{"compound": "MgPb₄S₅", "space_group": "#166", "method": "ML-HSE06", "estimated band gap [eV]": 1.05}